Neither calculated nor measured, every value below is a machine-learned model's estimate of what the named method would find. Some random noise has been added.

With ML-estimated r2SCAN, the work of separation for Au(001) on rock salt-type MgO(001) with 3.8 atoms/nm² of Al where the two meet (remark: not checked against measurements) is about 0.7 J/m².
If ML-estimated HSE06 is used for one Si atom in place of a host O atom next to the Na interstitial in HfO2 (Pca21), the resulting defect-pair binding energy (all species neutral, positive for attraction) is 2.65 eV.
Here the segregation energy for the amorphous HfO1.22N0.52/SiGe(001) heterointerface hosting C occupying one Si site (remark: an idealized interface; a learned potential made the glass) is given by ML-estimated r2SCAN as -0.95 eV.
If ML-estimated r2SCAN+rVV10 is used for Mo(110) on bixbyite-type Sc2O3(110) with an amount of F equivalent to 2/3 ML where the two meet (remark: this method failed a lab check: a work of adhesion's change between two substrates), the resulting relaxed adhesion energy (work per area to split the interface, minimized over which surface keeps the impurity) is 1.69 J/m².
